Calculated results with some random noise added

wurtzite aluminum nitride (space group P6_3mc), Li_Al-Y_Al pair; approximate HSE (remark: the host may rearrange around Li_Al–Y_Al(+1)); (+1/-1) CTL above the VBM 0.98 eV
ferroelectric orthorhombic hafnium dioxide, C_O-Y_Hf pair; approximate HSE; (-2/-3) CTL above the VBM 4.03 eV
α-gallium(III) nitride, Al_Ga-Ga_i pair; approximate HSE (remark: Al_Ga–Ga_i(+3) has rearranged away from the named sites; the host may rearrange around Al_Ga–Ga_i(+1)); (+3/+1) CTL above the VBM 1.9 eV
diamond cubic silicon, Ga_Si-Li_i pair; approximate HSE; E_b ((Ga_Si-Li_i)⁰ from Ga_Si⁻¹ + Li_i⁺¹, energy cost of separating the pair) 0.74 eV
HZO (space group Pc), W_Hf-O_i pair, chemically ordered alloy; approximate HSE; acceptor ionization energy (0/-1) 3.37 eV
alpha-quartz silicon dioxide, Mg_Si-Sn_Si pair; approximate HSE; E_b ((Mg_Si-Sn_Si)⁻¹ from Mg_Si⁻¹ + Sn_Si⁰, energy cost of separating the pair) 0.39 eV
sphalerite (zinc(II) sulfide), Ag_Zn-Na_Zn pair; approximate HSE; E_b ((Ag_Zn-Na_Zn)⁰ from Ag_Zn⁺¹ + Na_Zn⁻¹, energy cost of separating the pair) 0.6 eV
4H-silicon carbide, C_Si-O_C pair; approximate HSE; (+2/+1) CTL above the VBM 1.13 eV